Crystal & Symmetry & Functional & Reflectivity for light of wavelength 550 nm [%] \\
\hline
Hf4Cu2Se & C2/m & ML-DFT-r2SCAN & 47 \\
Ga4Rh5Ru & P4/mmm & ML-DFT-r2SCAN & 55 \\
La5Sb4Sn & I4/m & ML-r²SCAN+rVV10 & 32 \\
CaCu3Ge2 & C2/m & ML-DFT-r2SCAN & 48 \\